{"formula": "Sr2Nb9V3O22 (strontium niobium vanadium oxide)", "sg": "P6_3/mmc", "xc": "ML-HSE06 hybrid DFT", "estimated energy band gap [eV]": 1.11}
{"formula": "ScH2/Ga2AsSb (110) Schottky junction", "xc": "ML-r2SCAN meta-GGA", "interfacial energy σ [J m⁻²]": 0.49}
{"formula": "cubic InP (110)/cubic AlAs (110) interface, lattice match 2", "xc": "ML-r2SCAN+rVV10 with HSE06 band edges", "valence band offset ΔE_v (positive if lower in the substrate) [eV]": 0.06}
{"formula": "Ti2Sc2O7 (titanium scandium oxide)", "sg": "Fd-3m", "case": "neutral O-site vacancy, O-rich", "xc": "ML-r2SCAN+U", "formation energy [eV]": 4.40}
{"formula": "Mg23Zn8SnS32 (magnesium zinc tin sulfide)", "sg": "P-42m", "case": "(111) facet", "xc": "ML-r2SCAN meta-GGA", "valence band maximum below the vacuum level [eV]": 5.05}
{"formula": "rhombohedral RbYS2 (10-11)/hexagonal WSe2 (0001) junction", "xc": "ML-r2SCAN+rVV10", "remark": "this method failed a lab check", "ideal work of separation (W_sep) [J m⁻²]": 0.20}
{"formula": "Sr5Si2N6", "sg": "C2/c", "case": "(11-1) facet", "xc": "ML-r2SCAN meta-GGA", "valence band maximum below the vacuum level [eV]": 2.07}
{"formula": "amorphous As8Sb15Te41Se36", "xc": "ML-r2SCAN+rVV10", "remark": "a learned potential made the glass", "tensile modulus [GPa]": 18.5}
{"formula": "CuAlSe2 (copper aluminum diselenide)", "sg": "I-42d", "case": "(110) facet", "xc": "ML-GGA-PBEsol", "valence band maximum below the vacuum level [eV]": 5.41}
{"formula": "intermetallic YV4Ti", "sg": "F-43m", "xc": "ML-r2SCAN meta-GGA", "intraband plasma frequency [eV]": 2.87}
{"formula": "ordered Sn1.5Ge0.5Rh", "sg": "P4/mmm", "xc": "ML-r2SCAN meta-GGA", "intraband plasma frequency [eV]": 5.05}
{"formula": "RbTl4Cl5", "sg": "Immm", "xc": "ML-r2SCAN+rVV10", "formation energy per atom [eV per atom]": -1.40}
{"formula": "In0.25Al0.25Ga0.5P/Si1−xSnx (x = 0.09375) heterostructure on a (001) Si0.5625Ge0.4375 substrate", "xc": "ML-HSE06 with spin–orbit coupling", "remark": "this method failed a lab check", "conduction band offset ΔE_c (positive if lower in the first layer) [eV]": -0.38}
{"formula": "R-3m PdCoO2(01-12) on I4/mmm SnF4(001)", "xc": "ML-r2SCAN+rVV10 with HSE06 band edges", "remark": "this method failed a lab check", "n-type barrier height [eV]": 0.03}
{"formula": "tetragonal MoO2 (101)/orthorhombic Ge2ON2 (110) junction", "xc": "ML-r2SCAN+rVV10", "remark": "this method failed a lab check", "ideal work of separation (W_sep) [J m⁻²]": 2.32}
{"formula": "rhombohedral GeSb2Te4 (0001) covered by hexagonal MoC (11-20)", "xc": "ML-r2SCAN+rVV10 with HSE06 band edges", "remark": "this method failed a lab check", "n-type barrier height [eV]": -0.01}
{"formula": "amorphous 57.5B2O3-42.5CaO (mol%)", "xc": "ML-r2SCAN with HSE06's shift", "remark": "a learned potential made the glass; this method failed a lab check", "estimated optical gap E_opt from Tauc extrapolation [eV]": 6.98}
{"formula": "Mn2YPN", "sg": "Cmcm", "case": "(132) facet", "xc": "ML-r2SCAN meta-GGA", "surface energy [J m⁻²]": 1.44}
{"formula": "Na2W2MoO10 (sodium tungsten molybdenum oxide)", "sg": "P2_1/c", "xc": "ML-HSE06 hybrid DFT", "estimated energy band gap [eV]": 4.33}
{"formula": "La8PaGe2S8", "sg": "C2", "xc": "ML-r2SCAN meta-GGA", "formation energy per atom [eV per atom]": -2.11}
{"formula": "Ba2WO5", "sg": "I4cm", "case": "(105) surface", "xc": "ML-r2SCAN meta-GGA", "valence band maximum below the vacuum level [eV]": 5.19}
{"formula": "amorphous Sb32Ga68", "xc": "an ML model of a learned potential", "ρ [g/cm³]": 5.17}
{"formula": "orthorhombic SrSnO3 (010)/cubic La2O3 (110) interface", "xc": "ML-r2SCAN+rVV10 with HSE06 band edges", "valence band offset ΔE_v (positive if lower in the substrate) [eV]": -0.40}
{"formula": "RuPoBr6", "sg": "R-3", "case": "(0001) facet", "xc": "ML-r2SCAN+rVV10", "valence band maximum below the vacuum level [eV]": 5.92}